Estimated by a model fitted to DFT

{"formula": "AgInO2 (01-12) (R-3m)/Na2Se (110) (Fm-3m)", "xc": "estimated r2SCAN+rVV10", "ideal work of separation [J m⁻²]": 0.91}